ML estimates for possibly hypothetical materials

compound, space group, method, incompressibility [GPa]
La3MgNi8, "P63mc, hexagonal", ML-r²SCAN, 108